Calculated results with some random noise added

ZrO2 (P42/nmc), Y_Zr-V_Zr pair in the -5 charge state, tetragonal
functional: approximate r2SCAN
remark: r2SCAN's barrier changed by -0.88 eV from the smaller supercell to the larger, so it may not be converged in the cell's size; The guest and the vacancy have formal charges of one sign, so they may repel, and be kept together only by the definition; With this defect the whole of the smaller supercell can distort from the tetragonal structure, and fall in r2SCAN by 0.9 eV; The lowest form's or the saddle's largest moves, in the smaller cell and then in HSE06, add up to over 0.8 Å, so HSE06's value is less sure
energy barrier for diffusion (excluding formation) (within the (0 0 1) plane): 3.63 eV

ferroelectric orthorhombic HfO2, Y on Hf's site next to Y on Hf's site
functional: approximate HSE06
remark: the host may rearrange around Y_Hf–Y_Hf(+1); the host may rearrange around Y_Hf(+1)
pair binding energy (Y_Hf(0) + Y_Hf(+1) → Y_Hf–Y_Hf(+1)): 0.18 eV

α-Al2O3, substitutional fluorine on the oxygen sublattice next to titanium on the aluminum site
functional: approximate HSE06
binding energy (positive if they attract) (F_O(+1) + Ti_Al(0) → F_O–Ti_Al(+1)): -0.01 eV